ML estimates for real and hypothetical materials (not calculations).

When amorphous 87TeO$_2$–13ZnO (mol%) is calculated with ML-r2SCAN+rVV10 (remark: a learned potential made the glass), the Young modulus is 45.5 GPa.

We ran ML-r2SCAN+rVV10 on amorphous 34.2Y$_2$O$_3$–34.9HfO$_2$–30.9SrO (mol%) (remark: a learned potential made the glass) and found that its Young modulus is 99 GPa.

When amorphous 43.8Ta$_2$O$_5$–43.8ZrO$_2$–12.5La$_2$O$_3$ (mol%) is calculated with ML-r2SCAN+rVV10 (remark: a learned potential made the glass), the Young modulus is 100 GPa.

When amorphous Ge60Nb29Hf7Se4 oxide is calculated with ML-r2SCAN+rVV10 (remark: a learned potential made the glass), the Young modulus is 54 GPa.

When amorphous S38Ga22Se40 is calculated with ML-r2SCAN+rVV10 (remark: a learned potential made the glass), the Young modulus is 20.7 GPa.

We ran ML-DFT-r2SCAN on Fe$_{63}$B$_{18}$P$_9$Ga$_{10}$ amorphous alloy (remark: a learned potential made the glass; the modulus is about 15% above a fully relaxed glass's) and found that its Young modulus is 156 GPa.

When a-Sb$_{68}$Si$_{11}$Te$_{18}$Se$_3$ is calculated with ML-r2SCAN+rVV10 (remark: a learned potential made the glass), the Young modulus is 28.9 GPa.

We ran ML-r2SCAN+rVV10 on a-Ge$_{23}$Sb$_9$As$_{10}$Si$_{58}$ (remark: a learned potential made the glass) and found that its Young modulus is 82 GPa.